Output of a DFT surrogate for real and hypothetical materials (not simulated directly):

Q: What does ML-r2SCAN give for Al3Nb12Sb in P6_3/mmc (remark: without LO-TO splitting)?
A: The ω_max(Γ) is 313 cm-1.

Q: What does ML-r2SCAN give for HfAu/alumina (remark: a learned potential made the glass)?
A: The W_sep (unrelaxed) is 2.36 J m-2.

Q: What does ML-r2SCAN give for Ba3(BO3)2 (barium orthoborate) in Pnnm?
A: The hole effective mass mp* is 3.06 m_0.

Q: What does ML-r2SCAN give for Ho4PdGa12 in Im-3m?
A: The free-carrier plasma frequency is 3.45 eV.

Task: estimate the ML-r2SCAN result for the BaIn3Rh(010) surface in Cmmm.
Answer: surface energy per unit area 0.66 J m-2

Q: What does ML-r2SCAN+U on a learned potential's paths give for Cu migration by the vacancy mechanism in CuO in Fm-3m (charge: 2, path: the easiest)?
A: The migration energy is 0.98 eV.

Q: What does ML-DD-RSH-CAM give for Ca on Na's site in KNaSb2Se4 in P1 (remark: further charges may be stable)?
A: The E(0/-1) - E_VBM is 1.98 eV.

Task: estimate the ML-r2SCAN+U result for CsKMn2Zn2F12 in C2/c (remark: without LO-TO splitting).
Answer: ω_max(Γ) 616 cm-1

Task: estimate the ML-r2SCAN result for LuHf2TaC4 in R-3m.
Answer: resistivity ρ at 300 K 20.1 μΩ-cm

Q: What does ML-r2SCAN+rVV10 with HSE06 band edges give for zirconium(0001) (P6_3/mmc) on top of silicon nitride (10-10) (P6_3/m), lattice match 2 (remark: this method failed a lab check)?
A: The Schottky barrier height for electrons is 3.03 eV.

Task: estimate the ML-r2SCAN result for the C8FeHf2Tc7Zr6(001) surface in Pmm2.
Answer: surface energy per unit area 1.83 J m-2

Task: estimate the ML-r2SCAN result for Al3Bi4InPd8 in P31m.
Answer: modulus of elasticity in shear 31.1 GPa